Properties predicted by machine learning for known or invented materials (not first-principles results):

hexagonal Hf2N2Se (P63/mmc), O-on-N substitution (O(N)), in the growth limit that most favours this defect
functional: ML-r2SCAN with HSE06 band edges
remark: further charges may be stable
defect formation energy with EF halfway between the VBM and CBM: -0.76 eV

Nb(110) coating on RuSi(110) (caesium chloride type)
functional: ML-r2SCAN+rVV10
remark: this method failed a lab check
ideal work of separation (W_sep): 4.43 J/m2

a-Ge18Si4Se50Te28
functional: ML-DFT-HSE06
remark: a learned potential made the glass
estimated Eg excluding tail states: 1.90 eV

rhombohedral BaFeLaMnO6 (R3), (0001) surface
functional: ML-r2SCAN+U
E_vac − E_VBM: 4.17 eV

BP(100) (F-43m) contacted by HoHg(110) (Pm-3m)
functional: ML-r2SCAN+rVV10 with HSE06 band edges
remark: this method failed a lab check; 4f levels left out
barrier height ΦBn: 1.09 eV

amorphous Ga0.5P0.5O1.22N0.52 on GaN
functional: ML-r2SCAN with hybrid band edges
remark: a learned potential made the glass; this method failed a lab check
conduction band step from GaN to Ga0.5P0.5O1.22N0.52: 2.41 eV

MgTa2O6(101) (P42/mnm) on top of TiO2(101) (P42/mnm), fit 2
functional: ML-r2SCAN+rVV10
remark: this method failed a lab check
separation work: 2.18 J/m2

orthorhombic Be3Sb2SiTe2 (Pmma)
functional: ML-r2SCAN+rVV10
Tr(κL)/3 of the isotopically pure material at 300 K (BTE, r2SCAN functional): 53 W/m·K

monoclinic As4Si2Sr3 (C2/c), Mo-on-As substitution (Mo(As))
functional: ML-DFT-HSE06
remark: further charges may be stable
E(1+/0) - E_VBM: 0.52 eV

Be2Fe on GaSb(001)
functional: ML-DFT-r2SCAN
interfacial energy γ: 1.93 J/m2

CuInS2(101) (I-42d) with a CaNb2O4(100) (Pbcm) overlayer
functional: ML-r2SCAN+rVV10 with HSE06 band edges
valence band step from CuInS2 to CaNb2O4: 0.61 eV

a-Sb33Ge15Se52
functional: ML-r2SCAN+rVV10
remark: a learned potential made the glass
Young's modulus (Y): 21.5 GPa

tetragonal B4Ga3Sb3Si2 (P4/mmm)
functional: ML-DFT-HSE06
estimated band gap: 0.00 eV

tetragonal In2Pd6Pt21Ru3 (P4/mmm)
functional: ML-DFT-r2SCAN
plasma frequency ωp: 3.94 eV

a-Si0.62B0.29Ca0.06Al0.03O1.104N0.451
functional: ML-r2SCAN with HSE06's shift
remark: a learned potential made the glass; this method failed a lab check
estimated E_Tauc: 5.53 eV

Si0.03125Ge0.96875/GaAs0.8125P0.1875 on GaAs(001)
functional: ML-HSE06 + SOC
remark: this method failed a lab check
valence band step from GaAs0.8125P0.1875 to Si0.03125Ge0.96875: 0.61 eV

rhombohedral Ba2In3La2Te (R-3m)
functional: ML-r2SCAN+rVV10
bulk elastic modulus: 38.1 GPa

a-Al2O3 with a Hf3Sb overlayer
functional: ML-DFT-r2SCAN
remark: a learned potential made the glass; this method failed a lab check
Φm,eff: 3.73 eV

Bi (R-3m), dilute Y solute
functional: ML-r2SCAN+rVV10
solution enthalpy referenced to the pure solute element: -0.85 eV

orthorhombic LuNdO6Sc2 (Pmn21), (210) surface
functional: ML-r2SCAN+rVV10
surface formation energy: 1.64 J/m2

La2PbZrO6 (P-1)
functional: ML-DFT-r2SCAN
bulk elastic modulus: 125 GPa

amorphous Si38Hf31Zr27Ti4 oxide
functional: ML-r2SCAN with HSE06's shift
remark: a learned potential made the glass; this method failed a lab check
estimated E_Tauc: 4.96 eV

monoclinic Ca2O8Zr3 (C2/m)
functional: ML-DFT-HSE06
optical permittivity ε_opt: 3.53

Pnma CaTiO3(100) on R-3m Ca2AsI(10-14)
functional: ML-r2SCAN+rVV10
remark: this method failed a lab check
separation work: 0.84 J/m2